Calculated results with some random noise added

| compound | symmetry | system | method | remark | result |
|---|---|---|---|---|---|
| diamond cubic silicon | - | (As_{Si} + Sb_{Si}) complex | approximate HSE06 | - | binding energy (positive if they attract) (Fermi level at the valence band's top) -0.16 eV |
| wurtzite GaN | P63mc | C on N's site next to P on N's site | approximate HSE06 | - | transition level above valence band (+3/+1) 0.6 eV |
| zinc-blende gallium arsenide | - | (Cu_{Ga} + In_{Ga}) complex | approximate HSE06 | - | binding energy (positive if they attract) (Fermi level at the conduction band's bottom) 0.13 eV |
| monoclinic HfO2 | P21/c | Zr on Hf's site next to interstitial Li | approximate HSE06 | some electrons of Zr_Hf–Li_i(0) may be the host's own | binding energy (positive if they attract) (Zr_Hf(0) + Li_i(0) → Zr_Hf–Li_i(0)) -0.09 eV |
| gallium oxide (Ga2O3) | C2/m | F_{i} migration, β-phase, charge state +1 | approximate r2SCAN | The lowest form's or the saddle's largest moves, in the smaller cell and then in HSE06, add up to over 0.8 Å, so HSE06's value is less sure; At the highest saddle the closed shell isn't the lowest electronic state | migration barrier (along [0 1 0]) 0.91 eV |
| carbon (C) | Fd-3m | (O_{C} + Sn_{C}) complex | approximate HSE06 | - | binding energy (positive if they attract) (O_C(-2) + Sn_C(0) → O_C–Sn_C(-2)) 4.76 eV |
| AlN | P63mc | P migration by the vacancy mechanism, wurtzite, on N's site, paired with a vacancy of N, charge +1 | approximate r2SCAN | - | migration barrier (within the (0 0 1) plane) 4.7 eV |
| zinc-blende CdTe | F-43m | vacancy of Te next to interstitial H | approximate HSE06 | - | binding energy (positive if they attract) (v_Te(0) + H_i(-1) → v_Te–H_i(-1)) 1.29 eV |
| cobalt (Co) | P63/mmc | migration of the Ga_{Co}–V_{Co} pair, hcp | approximate r2SCAN | - | migration barrier (in all three dimensions) 0.69 eV |
| zinc-blende SiGe | F-43m | B on Ge's site next to interstitial F, an ordered alloy | approximate HSE06 | B_Ge–F_i(0) can rearrange into a lower defect; B_Ge–F_i can rearrange into a lower defect; F_i can rearrange into a lower defect | binding energy (positive if they attract) (between neutral defects) 1.62 eV |
| titanium dioxide (TiO2) | P42/mnm | Sn_{i} migration, rutile, charge state +4 | approximate r2SCAN | - | migration barrier (along [1 0 0]) 1.56 eV |
| α-alumina | R-3c | (V_{Al} + H_{i}) complex | approximate HSE06 | the host may rearrange around v_Al–H_i(+1) | transition level above valence band (+1/0) 0.44 eV |
| monoclinic ZrO2 | P21/c | Cl on O's site next to a vacancy of O | approximate HSE06 | - | transition level above valence band (+3/+2) 3.75 eV |
| tetragonal germanium dioxide | - | (Si_{Ge} + V_{O}) complex | approximate HSE06 | - | binding energy (positive if they attract) (Si_Ge(0) + v_O(0) → Si_Ge–v_O(0)) 0.37 eV |
| diamond-cubic germanium | Fd-3m | (Bi_{Ge} + Si_{Ge}) complex | approximate HSE06 | - | binding energy (positive if they attract) (Fermi level at the conduction band's bottom) -0.37 eV |
| 4H-silicon carbide | - | (Mg_{Si} + Ti_{Si}) complex | approximate HSE06 | - | transition level above valence band (0/-1) 0.75 eV |
| beta-silicon nitride | P63/m | (O_{N} + V_{Si}) complex | approximate HSE06 | the host may rearrange around O_N–v_Si(+1); O_N–v_Si can rearrange into a lower defect; v_Si can rearrange into a lower defect | binding energy (positive if they attract) (O_N(+1) + v_Si(0) → O_N–v_Si(+1)) 1.64 eV |
| boron nitride (BN) | P63/mmc | Fe_{i} migration, hexagonal, charge state +1, unpaired electrons: 3 | approximate HSE06 | - | migration barrier (within the (0 0 1) plane) 0.58 eV |
| cuprous oxide (Cu2O) | Pn-3m | Al_{i} migration, cuprite, charge state +1 | approximate HSE06 | The r2SCAN search in the smaller supercell gave a path whose top lies 0.6 eV above this path's highest saddle in that same cell; r2SCAN's barrier changed by +0.35 eV from the smaller supercell to the larger, so it may not be converged in the cell's size; In r2SCAN a form with the displaced host atom further from the guest, or the host further rearranged, lies up to 0.2 eV below the lowest compact form | migration barrier (in all three dimensions) 1.1 eV |
| bromellite (beryllium oxide) | - | (F_{O} + H_{i}) complex | approximate HSE06 | - | binding energy (positive if they attract) (F_O(+1) + H_i(+1) → F_O–H_i(+2)) -0.76 eV |
| molybdenite (molybdenum disulfide) | P63/mmc | (Ta_{Mo} + V_{S}) complex | approximate HSE06 | - | transition level above valence band (-1/-2) 1.57 eV |
| bixbyite indium oxide | Ia-3 | (Ga_{In} + Zr_{In}) complex | approximate HSE06 | - | binding energy (positive if they attract) (between neutral defects) -0.47 eV |
| hafnium silicate (HfSiO4) | I41/amd | (V_{O} + V_{Si}) complex | approximate HSE06 | v_O–v_Si can rearrange into a lower defect; v_Si(0) can rearrange into a lower defect; v_Si can rearrange into a lower defect | binding energy (positive if they attract) (between neutral defects) 6.51 eV |
| strontium titanate (SrTiO3) | I4/mcm | La_{i} migration, tetragonal, charge state +3 | approximate r2SCAN | In r2SCAN a form with the displaced host atom further from the guest, or the host further rearranged, lies up to 0.8 eV below the lowest compact form | migration barrier (in all three dimensions) 1.82 eV |